Estimates, from a fitted model

For each compound: ML-estimated forbidden gap [electron-volts]; ML-estimated mean atomic volume [Å³]; ML-estimated bulk modulus B [GPa]; ML-estimated Young's modulus [GPa]
In0.53Ga0.37Al0.1P0.06As0.94 = 1.02 25.1 67 90
SrSn3SF9 = 3.66 16.84 34.5 41
Si0.05Ge0.95 = 0.77 22.5 75 120
Tl0.08Cs1.92InAgBr6 = 2.35 34.0 24.6 27
AsBiCoSb = 0.05 21.9 90 120
K15CrCu3Se25 = 1.18 30.3 18.5 21
AgPdSe4 = 0.62 22.0 42.9 45
AgTmSe2O8 = 3.73 13.59 75 69
Sr4CuRe2O12 = 1.84 12.67 118 120
Fe2H6O12S3 = 3.63 10.46 37.5 54
titanium(III) sulfide = 0.26 17.55 88 120
MnGeO2 = 2.55 13.93 72 90
Ca2Hf2SnO5N2 = 3.17 12.70 163 230
K4Ta2Se11 = 1.89 29.3 17.4 21
Al0.9Fe0.1N = 4.22 10.64 202 290
MnHgC4As4Se4 = 1.94 24.7 16.4 21
K2Pd0.04Pt0.96C2 = 1.81 23.9 37.4 46
HfTlSe2 = 0.84 25.4 48.0 54
AlGdS3 = 3.01 20.4 78 90
Mn0.08Zn0.92GeN2 = 2.86 11.59 181 240
GeAsPt = 0.71 17.60 158 190
Ba2ScInTe5 = 1.23 34.6 31.9 43
F-43m Cu0.09Ag0.91I = 2.69 33.1 25.7 18
Pnma H4PbCl3N = 4.05 16.45 19.2 22